Estimates, from a fitted model

ML-estimated bulk modulus K [gigapascals]
EuCd6: 47.3
CuBrF: 22.7
B0.9Y0.1: 202
SnSiTe: 36.7
TiBr4O12: 27.3
Cd2Mn3S8: 67
Zn0.92Fe0.08CO3: 129
Al1.7Si2In0.3PbO8: 80
Zn3Cr3N: 146
Li3SbTe3: 18.5
dysprosium(III) hydride (DyH3): 89
Ag3B5Te9: 40.4
Mn2ZnCoO4: 139
VZnCoSi: 157
CaMg2Pt: 58
SbOs3: 258
platinum monohydride (PtH): 215
Gd5Pr3Se12: 68
B0.015Ge0.2C1.017Si0.8: 212
Be3Fe1.94Cr0.06Si6O18: 142
divanadium pentasulfide (V2S5) (C2/c, No. 15): 42.7
SmS0.98O0.02: 58
TbAlNi3: 119
Fe2CuS4: 91
Nb0.94Rh0.06: 185
AgP3: 59
Y2Zr2S7: 78
CdB2: 148
Mn0.45Fe0.55O (Fm-3m): 143
Mn(CN)2: 40.5
BeCd4GeSe7: 46.0
BiCrGeLa4S10: 59